Li2CdSiSe2S2 in C2, Li migration by the interstitial mechanism, charge: 1, path: the easiest; ML-r2SCAN on a learned potential's paths; migration barrier 0.37 eV
Ga3Ir in Pm-3m; ML-r2SCAN+rVV10; elastic shear modulus 37.0 GPa
AuAl2(111)–MoSi2N4 monolayer interface; ML-r2SCAN+rVV10; unrelaxed work of separation W_sep 0.30 J/m2
CaGd2CdO5 in P-1; ML-r²SCAN; predicted energy band gap 2.99 eV
ScAg3PBr5F6 in No. 2; ML-r²SCAN; effective mass of holes 2.64 mₑ
Sr4CaPd2 in No. 46; ML-r²SCAN; elastic shear modulus 10.7 GPa
RbGe2SiP3 in No. 84, (1 0 1) surface, from the bulk band edges; ML-r2SCAN+rVV10; ionization potential 4.20 eV
I-42m Cu2ZnSiTe4(001) on F-43m AlSb(110); ML-r2SCAN+rVV10 (remark: this method failed a lab check); work of separation 0.48 J/m2
non-crystalline Zr25As25Te50; ML-r2SCAN+rVV10 (remark: a learned potential made the glass); energy of formation ΔEf -0.43 eV per atom
Ti2AlN(0001)/trigonal GeO2(01-11) junction, coincidence cell 2; ML-r2SCAN+rVV10 (remark: this method failed a lab check); work of separation 4.32 J/m2
Ca4Pa3SbBrN3O8 in No. 2; ML-HSE; optical dielectric constant 4.41
LaZrIr2Al in I-4m2, (112) surface; an ML model of the study of adsorption in HSE06 (starting from r2SCAN+rVV10's structures); E_ads of COOH (HSE06) -2.18 eV
TiW(110) [bcc (110)]/Zr5Te4(110) junction; ML-r2SCAN+rVV10 (remark: this method failed a lab check); work of separation 2.27 J/m2
Rb2Pb2Ti2O7 in P-3m1, Al on Ti's site; an ML model of the study of a defect (r2SCAN, against HSE06's band edges, with one trapped carrier's self-interaction removed) (remark: further charges may be stable); formation energy of the defect with the Fermi level at mid-gap, under growth conditions that favour it 0.12 eV
SrLaZnBi2 in No. 36; ML-r2SCAN+rVV10 (remark: without LO-TO splitting); highest optical phonon frequency at Γ 161 cm⁻¹
Cu2ZrTeSeS in C2/m; ML-rev-vdW-DF2; formation energy -0.72 eV per atom